Neural-network predictions for materials that may not exist.

ML-r2SCAN+U run on CsPd₂Cl₈ in C2/m, no. 12 finished: heat of formation = -0.9 eV atom⁻¹
ML-r2SCAN with HSE06 band edges run on 6H-SiC(0001) contacted by NbSn₂ (remark: this method failed a lab check) finished: ΦBn = 0.7 eV
ML-r2SCAN+U+rVV10 run on MgAu₂O₄(100) surface in I4₁/a, no. 88 finished: γ_surf = 1.7 J/m^2
ML-HSE06, on the structure from r2SCAN run on K₄Nb₃Al₆VO₂₁ in Pm, no. 6 finished: high-frequency dielectric constant (HSE06) = 2.9
ML-DFT (r2SCAN) run on CaZnS₂ in Pna2₁, no. 33 finished: direction-averaged phonon thermal conductivity of the isotopically pure crystal at 300 K from the Boltzmann transport equation with r2SCAN = 2.5 W m⁻¹ K⁻¹
ML-r2SCAN+rVV10 with HSE06 band edges run on YN(100)/BaSnO₃(100) interface finished: valence-band edge of the film above that of the substrate = 2.1 eV
ML-r2SCAN+rVV10 run on MoP(10-11)/Gd₂Ti₂O₇(100) junction (remark: this method failed a lab check) finished: W_sep = 1.2 J/m^2
ML-DFT (r2SCAN) run on magnesium sulfate in P2/c, no. 13 finished: static dielectric constant κ = 7
ML-DFT (r2SCAN) run on Al in Fm-3m, dilute Cu solute finished: impurity solution energy relative to its pure element = -0.1 eV
ML-r2SCAN+rVV10 with HSE06 band edges run on NiAl(110) in contact with β-YF3-type YF₃(001) finished: ΦBn = 3.8 eV
ML-DFT (r2SCAN) run on face-centered cubic rhodium metal, dilute limit of Y doping finished: impurity solution energy relative to its pure element = -1.1 eV
ML-r2SCAN+D3 run on amorphous S₀.₅₅Sb₀.₄₅ (remark: a learned potential made the glass) finished: energy of formation (E_form) = -0.2 eV atom⁻¹
ML-r2SCAN+rVV10 run on Pb₅Bi₂Te₈ in P-3m1, no. 164, neutral point defect v_Te, Te-rich growth conditions finished: formation energy E_f = 2.0 eV
ML-r2SCAN+rVV10 with HSE06 band edges run on Cu₂O(110)/CaTiO₃(001) interface finished: valence-band edge of the film above that of the substrate = 2.6 eV
ML-r2SCAN+rVV10 with HSE06 band edges run on Ar(100)/BaS(100) interface, lattice match 2 finished: valence-band edge of the film above that of the substrate = -6.1 eV
ML-r2SCAN+rVV10 run on Fr₂Rb₂BeHgTe₄ in I2₁2₁2₁, no. 24 finished: incompressibility = 17 GPa